# Estimates from a network trained on simulations for possibly hypothetical materials

According to ML-r2SCAN, Li in Ta at 750 K has an intergranular segregation free energy of -0.89 eV.
According to ML-r2SCAN, In in Cu at 450 K has an intergranular segregation free energy of -0.57 eV.
According to ML-r2SCAN, La in Ag at 400 K has an intergranular segregation free energy of -1.00 eV.
At the ML-r2SCAN level, the Ir(Sc) alloy at 900 K shows an intergranular segregation free energy of -0.57 eV.
At the ML-r2SCAN level, Ba in Ag at 400 K shows an intergranular segregation free energy of -1.46 eV.
According to ML-r2SCAN, the Cu(N) alloy at 400 K has an intergranular segregation free energy of -0.68 eV.
According to ML-r2SCAN, Nb in an hcp Co matrix (T = 750 K) has an intergranular segregation free energy of -0.48 eV.
At the ML-r2SCAN level, the Cu(Hg) alloy at 650 K shows an intergranular segregation free energy of -0.52 eV.